Estimates, from a fitted model

Columns: ML-estimated atomic volume [Å³]; ML-estimated Debye temperature [kelvin]; ML-estimated thermal conductivity [W/(m K)]; ML-estimated temperature of fusion [K]; ML-estimated bulk modulus K [GPa]
AlFSe [P21/m]: 19.0 323 4.5 1192 43
EuMn2: 20 239 2.8 1173 51
GdP0.97As0.03S4: 23 264 1.6 1302 45
LiPtSn2 [Fm-3m]: 18.4 224 29 1140 100
Ta1.25Bi3.75Sb4: 29 170 9 854 49
NaPt3S4: 18.4 227 4.9 1268 90
Ca2MgSb2: 30 263 1.5 1441 38
GaV4S7.76Se0.24: 17.3 390 2.3 1576 110
F4H2K2MoO3: 14.3 259 1.1 618 24
CsLaS4Si: 28 208 0.9 1390 24
HfTa2C3: 11.4 580 37 3907 310
Br2Ni2S5Te2: 23 205 1.6 780 26
CaMg(PO4)H: 11.3 529 2.6 1375 76
Cu2LiO12RbSi4: 13.3 432 3.5 1255 52
Gd2K2O9Sb2: 14.9 403 2.7 1887 100
Nb3Sb2Tm: 21 268 11 1966 120
Co8Na3P8Tb: 14.4 392 18 1387 80
BaClH4NbO6: 12.8 295 1.1 855 36
Ca7Cs3N2: 42 148 5.5 880 14
I6K2Ru: 38 105 0.61 671 14
B2FeP5Sr3: 20 343 2.5 1465 60
H5PbC5BrN3O2: 12.5 222 1.4 592 16
Ge4HInK2O11: 14.2 371 2.0 1268 57
BiMg2O5: 11.6 465 5.2 1714 130